Machine-learning estimates, not calculations

HfO2 (Pca21), P on Hf's site next to Ti on Hf's site | ML-predicted HSE06 | pairing energy (neutral defects, energy cost of separating the pair) 1.18 eV
SiC (P63mc), P migration by the interstitial mechanism, 4H, charge 0 | estimated r2SCAN | migration barrier 1.36 eV
α-Al2O3 (R-3c), Sc on Al's site next to Ti on Al's site | ML-estimated HSE06 | pairing energy (neutral defects, energy cost of separating the pair) 0.13 eV